{"formula": "La4Rh3/GaN(0001)", "xc": "ML-r2SCAN with HSE06 band edges", "remark": "this method failed a lab check", "Schottky barrier Φ_n [eV]": 0.6}
{"formula": "Au3Zn/N-terminated diamond(100)", "xc": "ML-r2SCAN with HSE06 band edges", "remark": "this method failed a lab check", "Schottky barrier Φ_n [eV]": 3.3}
{"formula": "Hf3Ge2/AlN(0001)", "xc": "ML-r2SCAN with HSE06 band edges", "remark": "this method failed a lab check", "Schottky barrier Φ_n [eV]": 2.1}
{"formula": "Li/GaN(0001)", "xc": "ML-r2SCAN with HSE06 band edges", "remark": "this method failed a lab check", "Schottky barrier Φ_n [eV]": 0.4}
{"formula": "Pt3Sn/H-terminated diamond(110)", "xc": "ML-r2SCAN with HSE06 band edges", "remark": "this method failed a lab check", "Schottky barrier Φ_n [eV]": 4.9}
{"formula": "ErGa2/ZnO(000-1)", "xc": "ML-r2SCAN with HSE06 band edges", "remark": "this method failed a lab check; 4f levels left out", "Schottky barrier Φ_n [eV]": -0.1}
{"formula": "ZrZn/InAlAs2(001)", "xc": "ML-r2SCAN with HSE06 band edges", "remark": "this method failed a lab check", "Schottky barrier Φ_n [eV]": 0.5}
{"formula": "YZn12 on GaAs(001)", "xc": "ML-r2SCAN with HSE06 band edges", "remark": "this method failed a lab check", "Schottky barrier Φ_n [eV]": 0.5}
{"formula": "Ti5Sn3/GaN(10-10)", "xc": "ML-r2SCAN with HSE06 band edges", "remark": "this method failed a lab check", "Schottky barrier Φ_n [eV]": 0.6}
{"formula": "Yb3Si5/ZnO(10-10)", "xc": "ML-r2SCAN with HSE06 band edges", "remark": "this method failed a lab check", "Schottky barrier Φ_n [eV]": -0.3}
{"formula": "HfB2/Si(100)", "xc": "ML-r2SCAN with HSE06 band edges", "remark": "this method failed a lab check", "Schottky barrier Φ_n [eV]": 0.4}
{"formula": "Sc5Si3/AlN(10-10)", "xc": "ML-r2SCAN with HSE06 band edges", "remark": "this method failed a lab check", "Schottky barrier Φ_n [eV]": 2.3}